These calculated values have been blurred a little, so none is exact

According to approximate HSE06, the As_Si-Sn_Si pair in diamond cubic Si has a neutral complex dissociation energy of 0.15 eV.